Machine-learning estimates, not calculations

formula	method	ideal work of separation [J m-2]
film of tetragonal MoSi2(110) on pyrite-type PdSb2(111)	ML-estimated r2SCAN+rVV10	2.86